Surrogate-model predictions

ML-estimated HSE06 gives Ta on Ga's site next to a vacancy of O in beta-Ga2O3 a defect-pair binding energy for Ta_Ga(0) + v_O(0) → Ta_Ga–v_O(0) of 0.17 eV. estimated HSE06 gives the S_O-Sc_Ti pair in rutile TiO2 a charge-neutral pair binding energy of 0.76 eV. ML-HSE06 predicts that a complex of substitutional Ag on the Al site and the S-on-O substitution at nearest-neighbour separation in α-Al2O3 (remark: shallow levels aren't counted) has a transition level above valence band (+4/+2) of 0.96 eV. estimated HSE06 predicts that a Se_O substitution next to interstitial chromium in monoclinic ZrO2 (P21/c) (remark: shallow levels aren't counted) has a ε(0/-1) above the valence band maximum of 4.78 eV. ML-estimated HSE06 predicts that gallium at an oxygen site beside substitutional beryllium on the indium sublattice in bixbyite In2O3 has a binding energy (attraction positive) for Be_In(-1) + Ga_O(+3) → Be_In–Ga_O(+2) of 3.02 eV. surrogate HSE06 gives F occupying one C site paired with the C interstitial at nearest-neighbour distance in 4H-SiC an energy released by the reaction F_C(+1) + C_i(0) → F_C–C_i(+1) of 4.32 eV. estimated HSE06 predicts that interstitial Cr as a nearest neighbour of O substituting for Si in diamond cubic Si (Fd-3m) has a binding energy with pair and constituents neutral of 2.16 eV. ML-HSE06 predicts that the V_C-F_i pair in diamond has a binding energy (positive if they attract) (v_C(-2) + F_i(-1) → v_C–F_i(-3)) of 2.73 eV. ML-estimated HSE06 predicts that As_int [+1] in CaF2 (Fm-3m) (fluorite-type) has a migration enthalpy of 1.17 eV. ML-estimated HSE06 gives the N_As-Na_In pair in CuAu-I ordered InGaAs2 (P-4m2) (an ordered alloy) (remark: shallow levels aren't counted) a 0/-1 charge-state transition energy above the VBM of 0 eV. ML-HSE06 gives migration of interstitial nickel in ZnO (P63mc) (wurtzite, charge +3) a migration barrier of 0.9 eV. ML-r2SCAN predicts that O migration by the vacancy mechanism in Ge (Fd-3m) (diamond-cubic, on Ge's site, paired with a vacancy of Ge, charge -2) has a rate-limiting migration barrier of 1.28 eV. surrogate HSE06 gives the Sn_Si substitutional defect paired with Ag on the Si sublattice at nearest-neighbour distance in α-quartz SiO2 a fixed-charge binding energy for Ag_Si(+1) + Sn_Si(0) → Ag_Si–Sn_Si(+1) of 0.39 eV. surrogate HSE06 gives a nearest-neighbor pair of a hydrogen interstitial and interstitial beryllium in rutile SnO2 (P42/mnm) a E_B (neutral) of -0.26 eV. estimated r2SCAN gives vacancy-mediated tantalum diffusion in BeO (P63mc) (wurtzite, on Be's site, paired with a vacancy of Be, charge 0) a migration barrier of 2.99 eV. ML-estimated HSE06 predicts that the nearest-neighbour pair of the I_N substitutional defect and Mo substituting for Al in wurtzite AlN has a binding energy (Fermi level at the valence band's top) of -2.27 eV.